Approximate values from a learned model for materials that may not exist (not simulated directly):

Compound; Symmetry; Theory; C66 [GPa]
CaMn2P2; I4/mmm; ML-r2SCAN+rVV10 and r2SCAN; 45.1
monoclinic YAgSn₅Se₁₃; P2/m; ML-r2SCAN+rVV10; 25.2
Ag2RuC8; C2/m; ML-r²SCAN; 57.3
monoclinic Au₅Ge₄; C2/m; ML-r²SCAN; 19.2
NaPr3DyFe3O11; P-4; ML-r²SCAN; 83.3
orthorhombic AsMgAg; Pnma; ML-r²SCAN; 29.2
Ag5GeSi; P4/mmm; ML-r²SCAN; 23.5
La6RhGa2; Amm2; ML-r²SCAN; 16.8
monoclinic Cs₂Ag₂IrO₄; C2/m; ML-r²SCAN; 13.5
MnAlNi11Ir3; P21/m; ML-r²SCAN; 129.7
orthorhombic BaSrZnSbAs; Cmmm; ML-r2SCAN+rVV10 and r2SCAN; 21.3
monoclinic SnTi₂O₆; C2/c; ML-r²SCAN; 64.9
NiCo2Zn5; I4/mmm; ML-r²SCAN; 72.9
monoclinic MgZn₂Hg₃As₁₂; C2/c; ML-r2SCAN+rVV10; 28.3
AgVAs; I4/mmm; ML-r²SCAN; 47.1
tetragonal YAu₆Si₂; P4/mmm; ML-r²SCAN; 12.6